Predictions of a model fitted to DFT for materials that may not exist:

Within ML-r2SCAN meta-GGA, Mg and Au on each other's sites in Mg7Au2 in P-3m1 (charge: 0) is found to have an antisite pair formation energy (nearby sites) of 1.09 eV.
Within ML-r2SCAN meta-GGA, Ir and Fe on each other's sites in FeIr5 in Cmmm (charge: 0) is found to have an antisite pair formation energy (nearby sites) of 0.12 eV.
Within ML-r2SCAN meta-GGA, Dy and Sc on each other's sites in Sc3DyLa4 in Pmn21 (charge: 0) is found to have an antisite pair formation energy (nearby sites) of -0.05 eV.
Within ML-r2SCAN meta-GGA, Se and Ti on each other's sites in trigonal NaTi2Se3 in P-3m1, trigonal (charge: 0) is found to have an antisite pair formation energy (nearby sites) of 5.41 eV.
Al and Nb on each other's sites in cubic Ni2AlNbO6 in Fm-3m, cubic (charge: 0) was studied in ML-r2SCAN meta-GGA, where its antisite pair formation energy (nearby sites) equals 0.77 eV.
Rh and Se on each other's sites in Al4CrRh7Se2 in R-3m (charge: 0) was studied in ML-r2SCAN+rVV10, where its antisite pair formation energy (nearby sites) equals 2.15 eV.
Within ML-r2SCAN meta-GGA, Al and Pt on each other's sites in cubic Pt3Al7 in Im-3m, cubic (charge: 0) is found to have an antisite pair formation energy (nearby sites) of 2.43 eV.
Rh and Sc on each other's sites in tetragonal ScZr2Rh2 in I4/mmm, tetragonal (charge: 0) was studied in ML-r2SCAN meta-GGA, where its antisite pair formation energy (nearby sites) equals 2.34 eV.
Within ML-r2SCAN meta-GGA, Na and V on each other's sites in rhombohedral NaVO3 (sodium metavanadate) in R3c, rhombohedral (charge: 0) is found to have an antisite pair formation energy (nearby sites) of 3.08 eV.
Within ML-r2SCAN meta-GGA, Mo and Y on each other's sites in Y6MoO12 in R-3 (charge: 0) is found to have an antisite pair formation energy (nearby sites) of 1.58 eV.
Within ML-r2SCAN meta-GGA, Sr and Sn on each other's sites in monoclinic SrSn2F6 in C2/c, monoclinic (charge: 0) is found to have an antisite pair formation energy (nearby sites) of 0.79 eV.
Within ML-r2SCAN meta-GGA, N and Sm on each other's sites in rhombohedral Sm3N2C5 in R-3m, rhombohedral (charge: 0) is found to have an antisite pair formation energy (nearby sites) of 8.94 eV.